Surrogate-model predictions

Within surrogate r2SCAN+rVV10, the Al-terminated Ta2AlC (0001)–NiAl (110) interface (remark: this method has passed no lab check, and failed one on pairs that react) is found to have a work of separation (WoS) of 3.12 J/m². Within surrogate r2SCAN+rVV10, CoAl(110) on ZnGa2O4(001) (spinel structure) (remark: this method failed a lab check: a work of adhesion's change between two substrates) is found to have a work of separation (WoS) of 1.35 J/m². the cubic Ca (110)/bct In (110) interface was studied in surrogate r2SCAN+rVV10, where its work of interfacial separation equals 1.8 J/m². Within surrogate r2SCAN+rVV10, the Ta-terminated tungsten carbide-structured TaN (10−11)–V (110) interface (remark: this method has passed no lab check, and failed one on pairs that react) is found to have a work of separation (WoS) of 4.71 J/m². P-3m1 Ti2O(10-10) on Pnma Ca2Si(100) was studied in surrogate r2SCAN+rVV10 (remark: this method failed a lab check: work of separation), where its work of interfacial separation equals 2.2 J/m². Within surrogate r2SCAN+rVV10, Pnma Ca2GeO4(010) on Pca21 ZrO2(210) is found to have a work of interfacial separation of 2.24 J/m². P63/mmc Ti3SiC2(0001) on Im-3m Na(111) was studied in surrogate r2SCAN+rVV10, where its work of interfacial separation equals 1.38 J/m². the cementite-type Cr3C (011)/tetragonal MnPd (101) interface was studied in surrogate r2SCAN+rVV10, where its work of interfacial separation equals 4.15 J/m². Within surrogate r2SCAN+rVV10, the monoclinic Cu6Sn5 (100)/bct In (110) interface is found to have a work of interfacial separation of 1.26 J/m². the rhombohedral LiRhO2 (10-14)/B1 LiF (100) interface was studied in surrogate r2SCAN+rVV10, where its work of interfacial separation equals 0.5 J/m². the rhombohedral As (0001)/monoclinic PrCuS2 (001) interface was studied in surrogate r2SCAN+rVV10 (remark: this method failed a lab check: work of separation), where its work of interfacial separation equals 0.41 J/m². the rhombohedral NiTiO3 (0001)/cubic ZnS (111)B interface was studied in surrogate r2SCAN+rVV10, where its work of interfacial separation equals 1.57 J/m². Within surrogate r2SCAN+rVV10, the hexagonal Tc (10-10)/FeB-type ZrGe (110) interface is found to have a work of interfacial separation of 3.67 J/m². Within surrogate r2SCAN+rVV10, Al(001) on Sc2O3(110) (bixbyite structure) (remark: this method failed a lab check: a work of adhesion's change between two substrates) is found to have a work of separation (WoS) of 1.1 J/m². Within surrogate r2SCAN+rVV10, I4/mmm SrGa4(101) on I4/mcm SrS2(112) (remark: this method failed a lab check: work of separation) is found to have a work of interfacial separation of 1.4 J/m². Within surrogate r2SCAN+rVV10, the rhombohedral KErTe2 (10-14)/tetragonal CdZnTe2 (100) [zincblende (110)] interface is found to have a work of interfacial separation of 0.45 J/m². Within surrogate r2SCAN+rVV10, the orthorhombic NiSi (011)/fcc Cu (100) interface is found to have a work of interfacial separation of 3.11 J/m². the α-Ti3AlC2 (0001)/ζ-Fe2N-type W2C (010) interface was studied in surrogate r2SCAN+rVV10, where its work of interfacial separation equals 4.97 J/m². the L12 VRh3 (111)/orthorhombic FeSe2 (010) interface was studied in surrogate r2SCAN+rVV10 (remark: this method failed a lab check: work of separation), where its work of interfacial separation equals 2.46 J/m². Within surrogate r2SCAN+rVV10, the hexagonal Cr2AlC (0001)/orthorhombic BaCl2 (100) interface (remark: this method failed a lab check: work of separation) is found to have a work of interfacial separation of 0.71 J/m². the SrF2 (111)–Au (001) interface was studied in surrogate r2SCAN+rVV10 (remark: this method failed a lab check: a work of adhesion's change between two substrates), where its work of separation (WoS) equals 0.48 J/m². Within surrogate r2SCAN+rVV10, Pm-3n Nb3Sn(110) on I4/mcm Nb5Ge3(110) is found to have a work of interfacial separation of 4.54 J/m². Within surrogate r2SCAN+rVV10, the cubic TiW (111) [bcc (111)]/hexagonal NbSe2 (0001) interface is found to have a work of interfacial separation of 2.79 J/m². Within surrogate r2SCAN+rVV10, the orthorhombic GeSe (100)/trigonal Ho2O2Se (0001) interface is found to have a work of interfacial separation of 0.44 J/m². Within surrogate r2SCAN+rVV10, the VB (111)–Li (110) interface (remark: this method has passed no lab check, and failed one on pairs that react) is found to have a work of separation (WoS) of 2.18 J/m². the monoclinic NbSb2 (001)/tetragonal Bi2O2Se (112) interface was studied in surrogate r2SCAN+rVV10 (remark: this method failed a lab check: work of separation), where its work of interfacial separation equals 1.73 J/m². Within surrogate r2SCAN+rVV10, the cubic Nb3Al2C (100)/orthorhombic Pt2Ge3 (201) interface is found to have a work of interfacial separation of 3.11 J/m². Within surrogate r2SCAN+rVV10, the Sc-terminated ScB2 (0001)–Re (0001) interface (remark: this method has passed no lab check, and failed one on pairs that react) is found to have a work of separation (WoS) of 4.11 J/m². the orthorhombic ZnSb (010)/rhombohedral AgScO2 (0001) interface was studied in surrogate r2SCAN+rVV10, where its work of interfacial separation equals 1.21 J/m². Pm-3m MgAu(110) on P63/mmc MnTe(0001) was studied in surrogate r2SCAN+rVV10 (remark: this method failed a lab check: work of separation), where its work of interfacial separation equals 0.66 J/m². the OsO2 (110)–Pt3Sn (111) interface was studied in surrogate r2SCAN+rVV10 (remark: this method has passed no lab check, and failed one on pairs that react), where its work of separation (WoS) equals 2.11 J/m². the tetragonal RbAgO (101)/antifluorite K2Te (111) interface was studied in surrogate r2SCAN+rVV10, where its work of interfacial separation equals 0.42 J/m².